ML-r²SCAN predicts that LiSrBO3 in #14 (absolute temperature 300 K) has a median speed (heat carriers) of 3.02 km/s.
ML-HSE gives Ca7O6S in #173 a predicted least direct gap of 4.39 eV.
ML-r²SCAN predicts that SrMg4Ga in #12 has a density of 2.76 g/cm³.
ML-r²SCAN+SOC gives Ge4TiO6 in #1 a conduction spin splitting coefficient α of 0.0815 eV Å.
ML-r²SCAN predicts that MgNiSi in #189 has a Curie Weiss temperature of 57 K.
ML-r²SCAN+rVV10 gives NaGeAsS in #156 (absolute temperature 300 K) a tunnelling percent of conductivity of 3.5.
ML-r²SCAN+rVV10 and r²SCAN gives GaBiS3 in #62 a strongest infrared line's intensity of 637 km/mol.
ML-r²SCAN gives ErCo3Si2 in #12 a mean sound speed of 3.79 km/s.
ML-r²SCAN+rVV10 predicts that CsGeSbS3 in P21/m has a predicted band gap with spin-orbit coupling of 1.28 eV.
ML-r²SCAN predicts that Ta3Au4 in #148 has an interband ε2 (1.5 eV) of 27.6.
ML-r²SCAN+rVV10 gives P21/c MoO2(10-1) deposited on P21/m Nb2Se3(10-1), lattice match 2 a contact potential of 0.33 eV.
ML-r²SCAN predicts that Ta4V4In2PdAu in #10 has a daylight through a 10 nm film of 17.8 %.